## cubic PdCu3(110) deposited on rhombohedral Bi2GeTe4(0001)
ML-r2SCAN+rVV10 with HSE06 band edges results
remark: this method failed a lab check
electron barrier: -0.3 eV

## P4/mmm CoPt(001) on Pn-3m Ag2O(110)
ML-r2SCAN+rVV10 with HSE06 band edges results
remark: this method failed a lab check
electron barrier: 0.1 eV